Sb(0001) on LiCl(110); ML-r²SCAN+rVV10 (remark: this method failed a lab check); work of separation: 0.2 J/m²
Bi(0001) on ZrSiO4(100); ML-r²SCAN+rVV10 (remark: this method failed a lab check); work of separation: 0.4 J/m²
Na(110) on SrSnO3(001); ML-r²SCAN+rVV10 (remark: this method failed a lab check); work of separation: 1.4 J/m²
W(110) on LiTaO3(11−20); ML-r²SCAN+rVV10 (remark: this method failed a lab check); work of separation: 2.2 J/m²
Tl(0001) on Si-terminated RuSi(111); ML-r²SCAN+rVV10 (remark: this method failed a lab check); work of separation: 1.5 J/m²
Pd(001) on BeO(11−20); ML-r²SCAN+rVV10 (remark: this method failed a lab check); work of separation: 0.9 J/m²
W(110) on NaTaO3(120); ML-r²SCAN+rVV10 (remark: this method failed a lab check); work of separation: 1.6 J/m²
Nb(110) on LiNbO3(11−20); ML-r²SCAN+rVV10 (remark: this method failed a lab check); work of separation: 2.5 J/m²